trigonal La2 Sb3 Y1 (P-3m1, #164) by ML-r2SCAN+rVV10 → G 35 GPa